# Approximate values from a learned model for possibly hypothetical materials

| formula | symmetry | system | theory | remark | result |
|---|---|---|---|---|---|
| orthorhombic Y4CuCo3 | Pmm2, orthorhombic | - | ML-r²SCAN | - | compression modulus 66 GPa |
| orthorhombic PbZn3S4 | Pban, orthorhombic | - | ML-HSE | - | predicted energy band gap 2.7 eV |
| triclinic Sr15Si4Sn2P18 | P1, triclinic | (010) facet, from the bulk band edges | ML-HSE | - | ionization potential 3.4 eV |
| orthorhombic Y7CuIr16O48 | Pca21, orthorhombic | - | ML-r²SCAN | - | modulus of rigidity 69 GPa |
| monoclinic Sc4Co4Ga | C2/m, monoclinic | (001) facet | ML-r²SCAN | - | work function Φ 3.1 eV |
| BiOI monolayer in contact with NbN(100) | - | - | ML-r2SCAN+rVV10 with HSE06 band edges | this method failed a lab check | n-type barrier height -0.8 eV |
| a-Ta0.84Y0.16O2.34 | - | - | ML-r2SCAN+rVV10 | a learned potential made the glass | tensile modulus 93 GPa |
| trigonal Sr2Ca3SF8 | P-3m1, trigonal | - | ML-HSE | - | predicted energy band gap 4.9 eV |
| orthorhombic ErTlO3 | Pnma, orthorhombic | (121) facet | ML-RPBE | - | RPBE adsorption energy of H -1.3 eV |
| tetragonal thorium nitride chloride (ThNCl) | P4/nmm, tetragonal | N-site B, in the growth environment that most promotes this defect | ML-r2SCAN+rVV10 with HSE06 band edges | further charges may be stable | defect formation energy E^f for a mid-gap Fermi level 2.2 eV |
| NiMn8S8 | Pc | - | ML-HSE | - | predicted energy band gap 1.3 eV |
| tetragonal BaPr2Al2O7 | P42/mnm, tetragonal | O vacancy defect | ML-r2SCAN with HSE06 band edges | further charges may be stable; 4f levels left out | (+1/0) defect level above the top of the valence band 4.0 eV |
| orthorhombic SrGa4S7 | Pmn21, orthorhombic | (001) facet | ML-r²SCAN | - | surface energy 0.5 J/m2 |
| cubic KCl(100)/tetragonal AgInS2(101) | - | - | ML-r2SCAN+rVV10 with HSE06 band edges | - | valence band step from AgInS2 to KCl -2.1 eV |
| Ga0.3125In0.6875As/Al0.6875In0.3125As heterojunction grown on GaP(110) | - | - | ML-HSE06+SOC | this method failed a lab check | valence band step from In0.3125Al0.6875As to In0.6875Ga0.3125As 0.5 eV |
| a-N24W16Zr60 | - | - | ML-r²SCAN | a learned potential made the glass; the modulus is about 15% above a fully relaxed glass's | tensile modulus 140 GPa |